All values below are estimates from a machine-learned model of what the named method would give, not calculations or measurements. Some random noise has been added.

Next is the Hf_i defect in the interfacial region of Ta/Si(110) (remark: an idealized interface), where ML-estimated r2SCAN puts the interfacial dopant segregation energy at -3.11 eV.
Going by ML-estimated r2SCAN, the interfacial segregation energy (energy at the preferred interface site, taking the semiconductor interior as zero) for Ga substituting for Ge at the junction of Lu3Si5 and Ge(001) (remark: an idealized interface) should be about -1.0 eV.
As for S substituting for Si placed at the RhGe-on-Si(001) interface (remark: an idealized interface), the segregation energy (negative when the best interface site is more stable than a site inside the semiconductor) with ML-estimated r2SCAN comes out at -1.6 eV.
Based on ML-estimated r2SCAN, the energy of segregation (dopant at the optimal interface site minus dopant in the semiconductor) for Fe at an interstitial site at the boundary between Si(110) and a film of VN (remark: an idealized interface) is estimated at -0.9 eV.
System: the S interstitial at the interface of Ge(001) with an overlayer of Ni3Ge (Cu3Au type) (remark: an idealized interface); functional: ML-estimated r2SCAN; segregation energy (energy change on moving the dopant from inside the semiconductor to its most stable interface site): -2.3 eV.
ML-estimated r2SCAN puts the segregation energy for an interstitial C atom at the junction of Pt3Sn and Ge(001) (remark: an idealized interface) at -2.4 eV.
We consider the RhIn (relaxed from COD 1539275)/Si(001) interface with Se substituting for Si (remark: an idealized interface), for which the ML-estimated r2SCAN segregation energy (energy change on moving the dopant from inside the semiconductor to its most stable interface site) is -2.7 eV.
Within ML-estimated r2SCAN, the dopant segregation energy (positive if the dopant prefers the semiconductor interior to every interface site) for a single N interstitial at the buried interface of Ti2Ga3-covered Si(111) (remark: an idealized interface) comes to -3.0 eV.
